These calculated values have been blurred a little, so none is exact

| compound | symmetry | system | functional | remark | result |
|---|---|---|---|---|---|
| 3C-SiC | - | B in place of one C atom paired with a vacant C site | approximate HSE06 | - | complex binding energy for total charge +1 0.85 eV |
| HfZrO4 | Pc | Ga atom occupying a Hf site next to Sc substituting for Hf, an ordered alloy | approximate HSE06 | the host may rearrange around Ga_Hf–Sc_Hf(0) | binding energy (positive if they attract) (between neutral defects) 0.43 eV |
| wurtzite GaN | - | complex of a single Ge atom replacing Ga and one N atom in an interstitial position at nearest-neighbour separation | approximate HSE06 | - | binding energy of the +2 complex -0.77 eV |
| monoclinic HfO2 | - | nearest-neighbor pair of Zr in place of one Hf atom and substitutional Al on the Hf sublattice | approximate HSE06 | - | binding energy (positive if they attract) (between neutral defects) -0.26 eV |
| α-quartz SiO2 | - | B atom occupying a Si site paired with a Na atom at an interstitial site | approximate HSE06 | the host may rearrange around B_Si–Na_i(-2); some electrons of B_Si–Na_i(-2) may be the host's own; the host may rearrange around Na_i(-1) | binding energy when E_F lies at the conduction band's bottom 0.08 eV |
| beta-Ga2O3 | C2/m | Ge_Ga-Ti_Ga complex | approximate HSE06 | - | fixed-charge binding energy (q = +1) 0.31 eV |
| monoclinic ZrO2 | - | interstitial F next to interstitial F | approximate HSE06 | the host may rearrange around F_i–F_i(0); the host may rearrange around F_i(0); F_i can rearrange into a lower defect | binding energy (positive if they attract) (F_i(0) + F_i(0) → F_i–F_i(0)) 1.62 eV |
| zinc-blende InP | - | N on P's site next to O on P's site | approximate HSE06 | - | charge-neutral pair binding energy 0.9 eV |